Ba₂RhTiO₆ in Fm3̄m | ML-DFT-r2SCAN | longitudinal wave velocity 6.9 km/s
amorphous La₂₉.₇W₄.₈In₂.₆O₆₂.₉ | ML-r2SCAN with HSE06's shift (remark: a learned potential made the glass; this method failed a lab check) | index of refraction (n) for 633 nm light 2.08
I4/mmm CaO₂(001) deposited on P3̄1m CaSb₂O₆(101̄2) | ML-r2SCAN+rVV10 | interface dipole -0.8 eV
amorphous Nb₁₈.₄Al₈.₅Pb₇.₂O₆₅.₉ | ML-r2SCAN with HSE06's shift (remark: a learned potential made the glass; this method failed a lab check) | index of refraction (n) for 633 nm light 2.08